Estimated by a model fitted to DFT

[ML-predicted hybrid DFT (HSE06)] low quartz (SiO₂), complex of an interstitial Fe atom and a Na dopant on a Si site: binding energy (positive if bound) for neutral defects = 5.98 eV
[estimated hybrid DFT (HSE06)] 4H-SiC (P6₃mc, no. 186), complex of a Ti dopant on a Si site and a Ga dopant on a C site: binding energy (positive if bound) for Ga_C•• + Ti_Si× → (Ga_C-Ti_Si)•• = 0.76 eV